ML estimates for possibly hypothetical materials (not first-principles results)

According to ML-r2SCAN+rVV10, amorphous Al81Ti19 oxide (remark: a learned potential made the glass) has a mass per unit volume of 3.35 g/cm³. According to ML-r2SCAN+rVV10, ruthenium aluminide (110) on a Ca-terminated calcium zirconate (010) (orthorhombic perovskite type) substrate (remark: this method failed a lab check) has an interface separation energy of 1.22 J/m^2. According to ML-r2SCAN+U+rVV10, Fr2WCl6 in No. 225 has a CBM effective mass of 7.8 m₀. According to ML-r2SCAN+rVV10 with HSE06 band edges, Cu3Au(111) on Si3N4(0001) (β-silicon nitride structure) has an electron injection barrier of 3.91 eV. According to ML-r2SCAN+rVV10, a-BH (atomic ratio B:H = 78:22, ρ = 2.604 g/cm³) (remark: a learned potential made the glass) has an E_form of 0.23 eV atom⁻¹. At the ML-r2SCAN on a learned potential's paths level, Sn migration by the vacancy mechanism in FeSn4 in I4/m (path: the easiest) shows a migration energy of 0.36 eV. At the ML-HSE06+SOC level, In0.5Ga0.5P/In0.25Al0.75As0.8125Sb0.1875 on GaAs(001) (remark: this method failed a lab check) shows a valence band step from In0.25Al0.75As0.8125Sb0.1875 to In0.5Ga0.5P of -0.54 eV. According to ML-PBEsol, GdAl2VO7 in No. 2 has an electronic part of the relative permittivity (ε_el) of 4.69.